# Predictions of a model fitted to DFT for materials that may not exist (not first-principles results)

crystal  method  specific interfacial energy [J/m²]
Nb2Se3 on Ge(110)  ML-r²SCAN  0.88